A fitted model's guesses for real and hypothetical materials (not calculations)

When Au2Nb3TeS6 in Amm2 is calculated with ML-r²SCAN, the Drude plasma frequency is 2.01 eV.
We ran ML-r²SCAN on V2Mn3Al in P1 and found that its Drude plasma frequency is 2.76 eV.